| crystal | space group | system | functional | remark | result |
|---|---|---|---|---|---|
| sillenite Bi₁₂GeO₂₀ | - | substitutional Al impurity at the Bi site, at the allowed chemical potentials that minimize its formation energy | ML-r2SCAN with HSE06 band edges | further charges may be stable | defect formation energy at the valence band maximum (q = -1) 5.2 eV |
| tetragonal NbTi₈ | No. 139 | - | ML-r²SCAN | - | real part of the dielectric function at 633 nm -2 |
| trigonal GeSc₂S₄ | No. 149 | at 300 K | ML-r2SCAN+rVV10 | - | heat-capacity-weighted anharmonic linewidth (% of frequency) 4.6 |
| orthorhombic Ca₉V₄Si₁₂Mo₈ | No. 71 | - | ML-r²SCAN | - | smallest principal plasma frequency 1.0 eV |
| SrMnAsF | P4/nmm | - | ML-r²SCAN | - | m_e* in the ab plane 2.8 m₀ |
| monoclinic SbAsO₃ | No. 14 | Ge-on-As substitution (Ge_As), in the growth that favours it most | ML-r2SCAN+rVV10 with HSE06 band edges | further charges may be stable | defect formation energy at the valence band maximum (q = 0) 1.9 eV |
| tetragonal CaHf₂Ru₃ | No. 123 | - | ML-GGA-PBEsol | - | mass density 11 g/cm³ |
| orthorhombic GeGdN₂Cl | No. 63 | - | ML-r2SCAN+rVV10 | - | net magnetic moment μ 0.00 μB per atom |
| monoclinic Cu₂MgF₈ | No. 14 | - | ML-r2SCAN and HSE06 | - | frequency of the most intense IR-active phonon 617 cm⁻¹ |
| rhombohedral Zn₃In₂S₆ | No. 146 | - | ML-r²SCAN | - | volume per atom 23 Å^3/atom |
| SmSi2IrOs | C2/m | - | ML-r²SCAN | - | lowest plasmon energy 19 eV |
| tetragonal HgAl₂O₄ | No. 82 | - | ML-r2SCAN+rVV10 and r2SCAN | - | max. polar LO freq. 895 cm⁻¹ |
| tetragonal MgTi₄Sc₅ | No. 123 | - | ML-r²SCAN | - | v_l 5.9 km/s |
| CaMo3O10 | P21/c | (011) surface, from the bulk band edges | ML-HSE | - | electron affinity χ 5.0 eV |
| trigonal La₃In₃Al₂SnO₁₄ | No. 150 | - | ML-r²SCAN | - | m_h* (ab plane) 7 m₀ |
| monoclinic CuInSeS | No. 9 | - | ML-r²SCAN | - | stiffness matrix element C11 111 GPa |